ML estimates for possibly hypothetical materials:

Crystal  Symmetry  Theory  Bulk-to-shear modulus ratio
Zr5VBi2  I4/mcm  ML-DFT-r2SCAN  2.07
orthorhombic hafnium selenide (HfSe5)  Cmcm, #63  ML-r2SCAN+rVV10  2.01
triclinic YCo2Sb3SeSO16  P-1, #2  ML-r2SCAN+U  2.05
tetragonal palladium tantalum iridium germanide (Pd2TaIr4Ge3)  P-4m2, #115  ML-DFT-r2SCAN  3.40
orthorhombic Pt6Zn5Co intermetallic  Immm, #71  ML-DFT-r2SCAN  2.72
orthorhombic LaFeAl4 intermetallic  Cmcm, #63  ML-DFT-r2SCAN  1.35
Sr6YMg9Ag8Au2  R3m  ML-DFT-r2SCAN  2.89
triclinic Na2ZrGe2O7  P-1, #2  ML-DFT-r2SCAN  1.76
ZrNiPdAu  I-4m2  ML-DFT-r2SCAN  2.60
ScLa4Pt  Cm  ML-DFT-r2SCAN  1.91
rhombohedral SnZr3Mo8 intermetallic  R3m, #160  ML-DFT-r2SCAN  2.94
CaAu2InTl  P4/nmm  ML-DFT-r2SCAN  5.48
LaMn3Pd4Pt4Au  R3m  ML-DFT-r2SCAN  3.04
cubic zirconium copper oxide (Zr3Cu2O)  P4132, #213  ML-DFT-r2SCAN  2.31
orthorhombic Ni8Au2Al intermetallic  Immm, #71  ML-DFT-r2SCAN  2.87
monoclinic Y4SiSe2S  P2/m, #10  ML-DFT-r2SCAN  1.54